# Properties predicted by machine learning for known or invented materials

Mo5 Sb1 Ta6 (Immm, orthorhombic) | ML-DFT-r2SCAN | plasma frequency 3.6 eV
TaZnGa2 (P4/mmm), (100) surface | ML-DFT-r2SCAN | specific surface energy 1.0 J m⁻²
Co15 S32 Sc1 Zn8 (R-3m, rhombohedral) | ML-DFT-r2SCAN (remark: without LO-TO splitting) | highest phonon wavenumber at q = 0 (without LO–TO splitting) 418 cm^-1
Cs1 N3 Zr2 (I4/mmm, tetragonal), nitrogen interstitial, in the growth that favours it most | ML-r²SCAN with HSE06 band edges (remark: further charges may be stable) | formation energy with the Fermi level at midgap 3.1 eV
Mg3 O5 Ti1 (C2/m, monoclinic) | ML-DFT-r2SCAN | electron band mass 2.7 m_0
a-Ge36S58Sb6 | an ML model of a learned potential | dens. 3.3 g/cc
(010) Ba5 Ca1 Sr7 surface (C2/m, monoclinic) | ML-DFT-r2SCAN | specific surface energy 0.3 J m⁻²
Te2S (C2) | ML-r²SCAN+D3 | estimated bandgap energy 0.8 eV
(001) Ag1 Bi1 O1 S1 surface (P4/nmm, tetragonal) | ML-DFT-r2SCAN | specific surface energy 0.5 J m⁻²
BZT (barium zinc tantalate), barium vacancy diffusion, ion charge: 2, path: the easiest | ML-HSE06 on a learned potential's paths | E_mig 3.7 eV
Cd3 Co1 S4 (Cc, monoclinic), Cd/Co site exchange, charge: 0 | ML-DFT-r2SCAN | ΔE for site exchange of a nearby atom pair 0.0 eV
Co1 La4 Zn3 (P4/mmm, tetragonal) | ML-DFT-r2SCAN | estimated bandgap energy 0.0 eV
amorphous Cu62Nb38 oxide | ML-r²SCAN+rVV10 (remark: a learned potential made the glass) | energy of formation -2.0 eV/atom
(100) As1 Cd1 Cs1 surface (Cmcm, orthorhombic) | ML-DFT-r2SCAN | specific surface energy 0.2 J m⁻²
Zr4Sb2AsP (P-3m1) | ML-DFT-r2SCAN | compression modulus 117 GPa
TiNbSiNBr2 (Pmm2) | ML-DFT-r2SCAN | formation energy per atom -1.2 eV/atom
C5 Zr4 (C2/m, monoclinic) | ML-DFT-r2SCAN | electron-phonon resistivity at 300 K 34 μΩ-cm
(101) B2 Co13 La2 Si1 surface (Amm2, orthorhombic) | ML-DFT-PBEsol | vacuum work function 3.8 eV
melilite-type Ba2MgGe2O7, substitutional phosphorus impurity at the germanium site, in the growth that favours it most | ML-r²SCAN with HSE06 band edges (remark: further charges may be stable) | formation energy with the Fermi level at midgap -0.4 eV
(114) As2 Pt4 Sb1 Sr2 surface (I-4m2, tetragonal) | an ML model of the study of adsorption in HSE06+D4 (starting from r²SCAN's structures) | energy of adsorption of fluorine from D4-corrected HSE06 -1.1 eV
interface between Sn(100) and Y2O3(110) (bixbyite structure) | ML-r²SCAN+rVV10 with HSE06 band edges | Schottky barrier to the conduction band 2.1 eV
interface between Sb(0001) and ZnF2(100) (rutile structure) | ML-r²SCAN+rVV10 with HSE06 band edges | Schottky barrier to the conduction band 0.6 eV
a-Ge17Sc21Se62 | ML-r²SCAN+rVV10 (remark: a learned potential made the glass) | energy of formation -0.8 eV/atom
SrSb2F12 (P-1), Ge on Sb's site, in the growth that favours it most | ML-r²SCAN+rVV10 with HSE06 band edges (remark: further charges may be stable) | formation energy with the Fermi level at midgap 0.5 eV
ZnTe(110) [F-43m] grown on Zn3P2(001) [P4_2/nmc] | ML-r²SCAN+rVV10 with HSE06 band edges | Ev(ZnTe) - Ev(Zn3P2) -0.5 eV
As4 Ga2 Si1 Zn1 (I-42m, tetragonal), substitutional carbon impurity at the arsenic site | ML-r²SCAN with HSE06 band edges (remark: further charges may be stable) | transition level ε(0/−1) measured from the VBM 0.0 eV
Cr3 Mn1 Na6 P1 S12 (Pmn2_1, orthorhombic), substitutional gadolinium impurity at the sodium site | ML-r²SCAN with HSE06 band edges (remark: further charges may be stable; 4f levels left out) | transition level ε(0/−1) measured from the VBM 1.7 eV
Bi1 Ga3 N6 O30 Se3 (P2_1/c, monoclinic) | ML-r²SCAN+rVV10 (remark: without LO-TO splitting) | highest phonon wavenumber at q = 0 (without LO–TO splitting) 1441 cm^-1
YPb2 deposited on Si(111) | ML-DFT-r2SCAN | interface energy per unit area 0.3 J m⁻²
Ba10 Ga8 In3 La6 Si12 Ti9 (P4mm, tetragonal) | ML-DFT-r2SCAN | rigidity modulus 30 GPa
Co1 K3 O9 Tc2 (C2/m, monoclinic) | ML-r²SCAN+U | formation energy per atom -1.8 eV/atom
Cl8 Ga2 Sn1 (C2/m, monoclinic) | ML-r²SCAN+rVV10 | estimated bandgap energy 3.7 eV